{"formula": "AgCuCdSiSe4", "sg": "I-4", "case": "(100) surface plane", "xc": "ML-r2SCAN+D4", "γ_surf [J m-2]": 0.51}
{"formula": "YNiHf2N4 (yttrium nickel hafnium nitride)", "sg": "Cmcm", "case": "(001) surface plane", "xc": "ML-DFT (r2SCAN)", "γ_surf [J m-2]": 1.71}
{"formula": "CuMg2InS4", "sg": "Cm", "case": "(100) surface", "xc": "ML-DFT (r2SCAN)", "γ_surf [J m-2]": 0.58}
{"formula": "Ru2TaO6 (ruthenium tantalum oxide)", "sg": "P4_2/mnm", "case": "(221) surface plane", "xc": "ML-DFT (r2SCAN)", "γ_surf [J m-2]": 1.64}